Surrogate-model predictions

| formula | method | remark | work of separation [J/m²] |
|---|---|---|---|
| Fd-3m Ge(110) on I41/amd BaCu2O2(100) | surrogate r²SCAN+rVV10 | - | 1 |
| film of Ta2C(0001) on VB2(10-11) | surrogate r²SCAN+rVV10 | - | 5.2 |
| film of PdTe2(0001) on Zr5Te6(10-10) | surrogate r²SCAN+rVV10 | - | 0.8 |
| rock salt-structured ZrN(110)/Na(110) interface | surrogate r²SCAN+rVV10 | this method has passed no lab check, and failed one on pairs that react | 1.2 |
| Pnma ZrGe(001) on P63/mcm Zr5Ge3(10-10) | surrogate r²SCAN+rVV10 | - | 3 |
| film of MoP2(010) on TiGa3(112) | surrogate r²SCAN+rVV10 | - | 2 |
| film of WB2(0001) on ZnSiO3(100) | surrogate r²SCAN+rVV10 | this method failed a lab check: work of separation | 2.5 |
| film of Pd5B2(100) on RhF3(01-12) | surrogate r²SCAN+rVV10 | this method failed a lab check: work of separation | 1.9 |
| film of Rh(100) on Co2FeSi(100) | surrogate r²SCAN+rVV10 | - | 6.3 |
| MoN-terminated δ-MoN-structured MoN(11−20)/Ir(111) interface | surrogate r²SCAN+rVV10 | this method has passed no lab check, and failed one on pairs that react | 4.2 |
| film of PdAs2(100) on Fe(110) | surrogate r²SCAN+rVV10 | - | 2.8 |
| film of LaMg(100) on ScN(100) | surrogate r²SCAN+rVV10 | this method failed a lab check: work of separation | 1.1 |